Estimates for ideal, clean interfaces

| Compound | Method | Remark | Work of separation W_sep [J/m^2] |
|---|---|---|---|
| orthorhombic Ni₂Si(001)/orthorhombic Ba₂ZnBi₂(010) | ML-predicted r²SCAN+rVV10 | this method failed a lab check: work of separation | 1.32 |
| Fd-3m LaRu2(110) on R-3c PrAlO3(11-20) | ML-predicted r²SCAN+rVV10 | this method failed a lab check: work of separation | 2.12 |
| calcium ferrite-type SrIn₂O₄(001)/orthorhombic AlGaN₂(010) [wurtzite (10-10)] | ML-predicted r²SCAN+rVV10 | - | 2.04 |
| half-Heusler TmNiSb(110)/trigonal MgO₂H₂(0001) | ML-predicted r²SCAN+rVV10 | - | 0.7 |
| orthorhombic InGaN₂(110) [wurtzite (10-10)]/orthorhombic Ca₂SnO₄(010) | ML-predicted r²SCAN+rVV10 | - | 1.56 |
| face-centered cubic Au(110)/cubic AlAs(111)B | ML-predicted r²SCAN+rVV10 | this method failed a lab check: work of separation | 2.07 |
| hexagonal Ru(0001)/rhombohedral AlF₃(101̄1) | ML-predicted r²SCAN+rVV10 | this method failed a lab check: work of separation | 0.63 |
| D019 Ti₃Al(202̄1)/3C-Ag(100) | ML-predicted r²SCAN+rVV10 | - | 2.87 |
| hexagonal MoTe₂(0001)/hexagonal K₃Sb(0001) | ML-predicted r²SCAN+rVV10 | - | 0.34 |
| CuAu(101) on Ni2B(112) (CuAl2 structure) | ML-predicted r²SCAN+rVV10 | this method has passed no lab check, and failed one on pairs that react | 2.99 |
| rhombohedral ZnSnF₆(011̄2)/rhombohedral RbTmS₂(101̄4) | ML-predicted r²SCAN+rVV10 | - | 0.62 |
| monoclinic NbAs₂(001)/orthorhombic Hf₃AlN(001) | ML-predicted r²SCAN+rVV10 | - | 3.26 |